formula	symmetry	theory	remark	result
SrZrO3/PbZr0.5Hf0.5O3 on SrTiO3(001)	-	an ML model of a dielectric-dependent hybrid + SOC	this method failed a lab check	hole barrier from SrZrO₃ into PbZr₀.₅Hf₀.₅O₃ -1.22 eV
Pb₂O₃ (10-1)/SnF₄ (001) heterostructure	-	ML-r2SCAN+rVV10 with HSE06 band edges	-	hole barrier from Pb₂O₃ into SnF₄ 4.41 eV
TiN (001) on Pt-ended delafossite-structured PtCoO₂ (0001)	-	ML-r2SCAN+rVV10	this method failed a lab check	ideal work of separation 4.05 J/m²
KCl (100)/WSe₂ (0001) heterostructure, fit 2	-	ML-r2SCAN+rVV10 with HSE06 band edges	-	hole barrier from KCl into WSe₂ -2.21 eV
Fm-3m NaCl(100) on Fm-3m SnF3(111)	-	ML-r2SCAN+rVV10 with HSE06 band edges	-	hole barrier from NaCl into SnF₃ -0.39 eV
Be₂Cd₃O₅	P2₁/c	ML-r²SCAN	without LO-TO splitting	maximum zone-center phonon frequency (no LO-TO splitting) 891 cm-1
junction between InₓGa₁₋ₓN (x = 0.1875) and GaN, (0001) orientation, at the in-plane lattice constant of AlN	-	ML-HSE06 + SOC	this method failed a lab check	hole barrier from In₀.₁₈₇₅Ga₀.₈₁₂₅N into GaN 0.29 eV
CuMo₂(110) surface	P4₂/mmc	ML-r2SCAN+rVV10	-	surface energy σ 3.04 J/m²